Neither calculated nor measured, every value below is a machine-learned model's estimate of what the named method would find. Some random noise has been added.

The ML-r2SCAN+rVV10 number for the separation energy per unit area (after relaxation, impurity kept on the side that minimizes the energy) of Cu3Au(111) on Co-ended FeSi-type CoSi(111) with 7.0 atoms/nm² of H between them (remark: this method has passed no lab check, and failed one on pairs that react) is 2.1 J/m2.
ML-r2SCAN | the Ti3Au/Ge(110) heterointerface hosting substitutional P (remark: an idealized interface) | segregation energy (minimum dopant energy over interface sites minus its energy within the semiconductor) | about -2.40 eV
Turning to the Al(111)/Ti-ended aluminium diboride-type TiB2(0001) junction incorporating 1.4e15 atoms/cm² of S (remark: not checked against measurements), the ML-r2SCAN relaxed separation energy per unit area amounts to 1.8 J/m².
For reference, the ML-r2SCAN best-site segregation energy (interface minus semiconductor interior) for the O interstitial at the plane of contact between Sc5Sn3 (relaxed from COD 8104090) and Si(001) (remark: an idealized interface) is -1.0 eV.
Density functional theory with ML-r2SCAN puts the work of separation (relaxed separated slabs minus the joined interface, per unit area, with the impurity on its preferred side) for an overlayer of TiN(001) on Mo-ended A15-type Mo3Si(110) with Al at a coverage of 0.54 ML at the buried interface (remark: not checked against measurements) at 1.0 J/m2.
At the ML-HSE06 level, the binding energy (cost of moving the two defects far apart, all species neutral) for a single Nb interstitial and Br on the Te sublattice on neighbouring sites in zinc-blende ZnTe is 0.11 eV.
When a substitutional Ge atom at the interface of Si(111) with an overlayer of Mo (remark: an idealized interface) is treated with ML-r2SCAN, the segregation energy (final minus initial energy as the dopant leaves the semiconductor interior for the best interface site) is 0.0 eV.
ML-r2SCAN predicts the interfacial segregation energy (energy at the preferred interface site, taking the semiconductor interior as zero) for an interstitial Ti atom at the buried interface of CuTe-covered Si(001) (remark: an idealized interface) to be -0.8 eV.
The ML-r2SCAN+rVV10 film-substrate work of separation (including relaxation, with the impurity remaining on the surface where it is more stable) for Au(001) bonded to VB(111) (CrB structure) with Cl impurities at 5.7e14 cm⁻² in between (remark: this method has passed no lab check, and failed one on pairs that react) is 0.8 J/m².
Checked the ML-r2SCAN relaxed film-substrate work of separation for a film of Ru(0001) on MgGa2O4(001) (spinel structure) with F at a coverage of 0.86 ML at the interface (remark: not checked against measurements) and got 0.0 J/m2.
[ML-r2SCAN] The relaxed separation energy per unit area for a film of Rh(001) on CaF2(111) (fluorite structure) with Cl impurities at 8.9e14 cm⁻² at the interface (remark: not checked against measurements) is 0.1 J/m².
